1. Y₃Ge₅/GaN (0001) Schottky junction: ML-r2SCAN meta-GGA interface energy 0.8 J/m²
2. FeO(OH) (Pmn2₁, no. 31), 300 K: ML-r2SCAN meta-GGA isotopically pure lattice thermal conductivity 15 W/(m K)